These notes report only estimates from a machine-learned model of what the named methods would give, not calculations or measurements. Some random noise has been added.

The ML-predicted HSE06 result for the defect-pair binding energy of Ni on the Si sublattice and Co substituting for Zr on neighbouring sites in zircon, ZrSiO4 (remark: all defects neutral) is 0.79 eV.
The ML-predicted HSE06 functional places the binding energy (energy released when two neutral defects form a neutral pair) for the In-on-Zr substitution immediately neighbouring Co on the Zr sublattice in monoclinic ZrO2 at 0.9 eV.
In this work, the pair binding energy (neutral charge states, negative if unbound) for Fe at an interstitial site immediately neighbouring an interstitial Nb atom in MoS2 (P63/mmc) at the ML-predicted HSE06 level is 1.5 eV.
Within the ML-predicted HSE06 approximation, the neutral-pair binding energy (positive when the pair is more stable than its separate neutral parts) for the 1NN complex of the Mg-on-Be substitution with the Be monovacancy in wurtzite BeO takes the value 1.3 eV.
As for the Zn_i defect and interstitial Ni side by side in InGaAs2 (P-4m2), the binding energy (separated minus paired, all defects neutral) with ML-predicted HSE06 comes out at about 0.6 eV.
The table lists the ML-predicted HSE06 neutral complex binding energy for a complex of an interstitial Al atom and a single Cr atom replacing Hf at nearest-neighbour separation in monoclinic HfO2 as 5.46 eV.
With the ML-predicted HSE06 functional, the binding energy (neutral pair relative to its separate neutral parts, positive if bound) for zinc-blende AlAs containing one W atom in an interstitial position and an extra vanadium atom between lattice sites as nearest neighbours works out to 1.5 eV.
The table lists the ML-predicted HSE06 neutral-pair binding energy (positive when the pair is more stable than its separate neutral parts) for the nearest-neighbour configuration of N at an interstitial site and the Ru_Zn substitutional defect in zinc-blende ZnTe as 3.2 eV.
With the ML-predicted HSE06 functional, the pair binding energy (energy of the isolated neutral defects minus that of the neutral pair) for interstitial Sc directly beside substitutional Bi on the O site in rutile SnO2 works out to -0.3 eV.
